Approximate values from a learned model for known or invented materials.

ML-r2SCAN+rVV10 with HSE06 band edges run on SrN2O6(110) [Pa-3] on a germanium(100) [Fd-3m] substrate finished: E_v(SrN2O6) - E_v(Ge) = -5.1 eV
ML-r2SCAN+rVV10 with HSE06 band edges run on strontium metaniobate (011) [P21/c] on a molybdenum diselenide (0001) [P63/mmc] substrate finished: E_v(SrNb2O6) - E_v(MoSe2) = -1.5 eV
ML-r2SCAN+rVV10 with HSE06 band edges run on calcium peroxide (001) [I4/mmm] on an yttrium niobate (22-1) [C2/c] substrate finished: E_v(CaO2) - E_v(YNbO4) = 0.9 eV
ML-r2SCAN+rVV10 with HSE06 band edges run on Ba5Sb4(100) [Cmce] on a MgO2H2(0001) [P-3m1] substrate finished: E_v(Ba5Sb4) - E_v(MgO2H2) = 2.4 eV
ML-r2SCAN+rVV10 with HSE06 band edges run on zinc sulfide (110) [F-43m] on a praseodymium aluminate (11-20) [R-3c] substrate (remark: 4f levels left out) finished: E_v(ZnS) - E_v(PrAlO3) = 2.1 eV
ML-r2SCAN+rVV10 with HSE06 band edges run on NaMgAs(101) [P4/nmm] on a thorium dioxide (110) [Fm-3m] substrate finished: E_v(NaMgAs) - E_v(ThO2) = 3.2 eV
ML-r2SCAN+rVV10 with HSE06 band edges run on InSiTe3(0001) [P-31m] on an indium phosphide (110) [F-43m] substrate finished: E_v(InSiTe3) - E_v(InP) = -0.1 eV
ML-r2SCAN+rVV10 with HSE06 band edges run on boron nitride (0001) [P63/mmc] on a silver chloride (100) [Fm-3m] substrate finished: E_v(BN) - E_v(AgCl) = -0.8 eV
ML-r2SCAN+rVV10 with HSE06 band edges run on Ba3Nb2O8(0001) [R-3m] on a Bi2Te2S(0001) [R-3m] substrate finished: E_v(Ba3Nb2O8) - E_v(Bi2Te2S) = -0.7 eV
ML-r2SCAN+rVV10 with HSE06 band edges run on gallium(III) selenide (010) [Cc] on a silica(100) [P41212] substrate finished: E_v(Ga2Se3) - E_v(SiO2) = 3.1 eV
ML-r2SCAN+rVV10 with HSE06 band edges run on I4/mcm BaTe2(112) on I41/amd YVO4(100) finished: E_v(BaTe2) - E_v(YVO4) = 4.0 eV
ML-r2SCAN+rVV10 with HSE06 band edges run on strontium titanate (100) [Pm-3m] on a GST124(0001) [R-3m] substrate finished: E_v(SrTiO3) - E_v(GeSb2Te4) = -1.9 eV
ML-r2SCAN+rVV10 with HSE06 band edges run on F-43m NbFeSb(100) on Pnma GeS(001) finished: E_v(NbFeSb) - E_v(GeS) = -0.1 eV
ML-r2SCAN+rVV10 with HSE06 band edges run on zinc fluoride (100) [P42/mnm] on a silicon nitride (11-20) [P63/m] substrate finished: E_v(ZnF2) - E_v(Si3N4) = -2.4 eV
ML-r2SCAN+rVV10 with HSE06 band edges run on sodium chloride (110) [Fm-3m] on a samarium scandate (100) [Pnma] substrate (remark: 4f levels left out) finished: E_v(NaCl) - E_v(SmScO3) = -1.4 eV
ML-r2SCAN+rVV10 with HSE06 band edges run on Fm-3m SrF2(110) on Pm-3m BaSnO3(100), fit 2 finished: E_v(SrF2) - E_v(BaSnO3) = -2.8 eV